# ML estimates

Compound	Space group	Method	Result
Al1 O19 Po7 Pt1 Tm1	P1	ML-r2SCAN	r2SCAN-BTE orientationally averaged lattice thermal conductivity at 300 K in the isotopically pure limit 1.6 W m⁻¹ K⁻¹
HfTe$_{2}$/PtTe$_{2}$ monolayer junction	-	ML-r2SCAN+rVV10	W$_{ad}$ (unrelaxed) 0.3 J/m²